## AgGa$_5$Se$_8$ (silver gallium selenide) [Amm2, no. 38], selenium vacancy
ML-HSE06 results
remark: further charges may be stable
(0/1-) level relative to the valence band maximum: 1.03 eV

## CaSn$_2$F$_6$ (calcium tin fluoride) [C2/c, no. 15], fluorine vacancy
ML-HSE06 results
remark: further charges may be stable
(0/1-) level relative to the valence band maximum: 3.49 eV

## CsRbC$_2$ (cesium rubidium carbide) [Pnma, no. 62], carbon vacancy
ML-r2SCAN results
remark: further charges may be stable
(0/1-) level relative to the valence band maximum: 3.60 eV

## InAlSe$_3$S$_2$ [Cc, no. 9], selenium on the aluminum site
ML-HSE06 results
remark: further charges may be stable
(0/1-) level relative to the valence band maximum: 0.98 eV

## Ag$_2$InBS$_4$ [I$\bar{4}$, no. 82], cobalt atom occupying an indium lattice site
ML-r2SCAN with HSE06 band edges results
remark: further charges may be stable
(0/1-) level relative to the valence band maximum: 0.76 eV

## GaGeTe [R-3m], As on Te's site
ML-HSE06 results
remark: further charges may be stable
(0/1-) level relative to the valence band maximum: 0.01 eV

## SrSe (strontium selenide) [Pnma, no. 62], lithium atom occupying a strontium lattice site
ML-r2SCAN+rVV10 with HSE06 band edges results
remark: further charges may be stable
(0/1-) level relative to the valence band maximum: 0.46 eV

## BiSc$_3$S$_6$ (bismuth scandium sulfide) [R3, no. 146], sulfur vacancy
ML-r2SCAN+rVV10 with HSE06 band edges results
remark: further charges may be stable
(0/1-) level relative to the valence band maximum: 2.04 eV

## Ba$_4$Hf$_3$O$_{10}$ (barium hafnium oxide) [I4/mmm, no. 139], rubidium atom occupying a barium lattice site
ML-r2SCAN with HSE06 band edges results
remark: further charges may be stable
(0/1-) level relative to the valence band maximum: 0.76 eV

## Y3ScO6 [Ia-3], Mg on Sc's site
ML-HSE06 results
remark: further charges may be stable
(0/1-) level relative to the valence band maximum: 0.69 eV

## CaS2 [P21/c], P on S's site
ML-r2SCAN+rVV10 with HSE06 band edges results
remark: further charges may be stable
(0/1-) level relative to the valence band maximum: 1.01 eV

## Bi₄TeSeS₄ [I4₁/amd], Sn-on-Bi substitution (Sn(Bi))
ML-DD-RSH-CAM results
remark: further charges may be stable
(0/1-) level relative to the valence band maximum: 0.32 eV

## SrAl2O4 [P21], Ti on Al's site
ML-HSE06 results
remark: further charges may be stable
(0/1-) level relative to the valence band maximum: 5.98 eV

## RbAuSe [Cmcm], N on Se's site
ML-r2SCAN+rVV10 with HSE06 band edges results
remark: further charges may be stable
(0/1-) level relative to the valence band maximum: 1.80 eV

## Ba$_3$In$_2$P$_4$ (barium indium phosphide) [C2/c, no. 15], potassium atom occupying a barium lattice site
ML-HSE06 results
remark: further charges may be stable
(0/1-) level relative to the valence band maximum: 0.01 eV

## PbMgI$_4$ (lead magnesium iodide) [C2/m, no. 12], vanadium atom occupying a magnesium lattice site
ML-HSE06 results
remark: further charges may be stable
(0/1-) level relative to the valence band maximum: 2.68 eV